Estimates for ideal, clean interfaces

a Zr(101̄1)/In(110) stack was studied in ML-estimated r2SCAN+rVV10, where its ideal work of separation equals 2.67 J/m².